formula  space group  method  smallest principal plasma frequency [eV]
InCu2Ti8  #12  ML-r²SCAN  1.22